Estimates from a network trained on simulations for materials that may not exist (not first-principles results):

C2H3O7PU [P2_1/c] by ML-DFT (r2SCAN) -> bulk modulus 31.6 GPa
Co2BeAl [Fm-3m] by ML-DFT (r2SCAN) -> bulk modulus 199 GPa